According to ML-DFT-r2SCAN, monoclinic Cr7Rh2 intermetallic in No. 11 has a bulk elastic modulus of 129 GPa.
At the ML-DFT-r2SCAN level, orthorhombic copper cobalt cerium sulfide CuCoCeS4 in No. 74 shows a bulk elastic modulus of 90 GPa.